Estimated by a model fitted to DFT

1. β-Si3N4, nearest-neighbor pair of a H interstitial and N substituting for Si: surrogate HSE06 reaction energy gain for N_Si(-2) + H_i(+1) → N_Si–H_i(-1) 3.93 eV
2. SiC [P63mc], sulfur hopping via vacancies, 4H, on C's site, paired with a vacancy of C, charge -1: ML-r2SCAN long-range migration barrier 3.48 eV
3. polar orthorhombic HfO2, vacancy-mediated Te_O (V_O partner) [+2]: ML-r2SCAN migration barrier 2.3 eV
4. zinc-blende SiGe [F-43m], complex of antimony on the germanium site and interstitial fluorine, an ordered alloy: surrogate HSE06 reaction energy gain for Sb_Ge(+1) + F_i(-1) → Sb_Ge–F_i(0) 0.45 eV
5. HfZrO4 [Pc], single Zr vacancy and N occupying one O site side by side, an ordered alloy: estimated HSE06 charge-conserving binding energy for N_O(-1) + v_Zr(-4) → N_O–v_Zr(-5) -0.67 eV
6. zircon, ZrSiO4, complex of Al occupying one Si site and substitutional Hf on the Zr site at nearest-neighbour separation: ML-HSE06 binding energy (positive if they attract) (between neutral defects) 0.08 eV
7. β-Ga2O3, complex of substitutional F on the O sublattice and a Zr_Ga substitution: ML-estimated HSE06 binding energy, neutral complex from neutral partners -0.62 eV
8. zinc-blende GaAs [F-43m], nearest-neighbour configuration of substitutional Br on the As site and La at a site normally held by Ga: ML-estimated HSE06 neutral-state association energy 0.49 eV
9. wurtzite BeO, fluorine atom at an interstitial site beside a gallium atom occupying a beryllium site: estimated HSE06 (remark: shallow levels aren't counted) energy of the +1/0 transition above the valence band top 1.29 eV
10. wurtzite AlN, nearest-neighbor pair of substitutional La on the Al sublattice and substitutional Be on the Al sublattice: ML-HSE06 binding energy (positive if they attract) (Be_Al(0) + La_Al(0) → Be_Al–La_Al(0)) 0.74 eV
11. crystalline InGaZnO4, with Ga and Zn ordered in rows, 1NN complex of Ge at a site normally held by In with Si on the Ga sublattice: estimated HSE06 binding energy evaluated at the conduction band's bottom -0.28 eV
12. Y2O3 [Ia-3], S on interstitial sites in charge state +2, bixbyite: estimated r2SCAN activation energy for migration 1.55 eV
13. YOF [R-3m], Pd interstitial in charge state +2, rhombohedral: ML-estimated r2SCAN migration energy 2.03 eV
14. monoclinic ZrO2 [P21/c], Ti substituting for Zr directly beside an extra Co atom between lattice sites: ML-estimated HSE06 (remark: shallow levels aren't counted) position of the +2/+1 level above the VBM 2.67 eV
15. MgO, diffusing Cd interstitials in charge state +2, rock-salt: ML-r2SCAN energy barrier for diffusion (excluding formation) 1 eV
16. In2O3 [Ia-3], Re migration by the interstitial mechanism, bixbyite, charge +2: ML-estimated r2SCAN migration barrier 1.82 eV